{"formula": "normal spinel magnesium thioindate", "xc": "ML-r2SCAN+rVV10", "predicted E_gap [eV]": 2.24}
{"formula": "Ga3AlP4", "sg": "P-43m", "case": "Hf on Al's site", "xc": "ML-DFT-HSE06", "remark": "further charges may be stable", "E(0/+1) - E_VBM [eV]": 1.88}
{"formula": "(11-22) Ge1 O6 Sr1 Te1 surface", "sg": "No. 149", "xc": "ML-DFT-r2SCAN", "ionization energy [eV]": 6.73}
{"formula": "As1 Cs1 Mg1 O4", "sg": "No. 173", "xc": "ML-DFT-r2SCAN", "optical permittivity ε_opt": 2.53}
{"formula": "GaZr31N32", "sg": "Pm-3m", "xc": "ML-DFT-r2SCAN", "bulk modulus K [GPa]": 263}
{"formula": "As6 Cu2 Ni1 O24 Pd3", "sg": "No. 1", "xc": "ML-r2SCAN+U", "effective mass of a hole (m*h) [m0]": 12.5}
{"formula": "K1 S4 Sn1 Tb1", "sg": "No. 4", "xc": "ML-r2SCAN+rVV10", "formation energy per atom [eV atom⁻¹]": -1.48}
{"formula": "W5Si3/InGaP2(001) interface", "xc": "ML-r2SCAN with HSE06 band edges", "remark": "this method failed a lab check", "ΦBn [eV]": 0.83}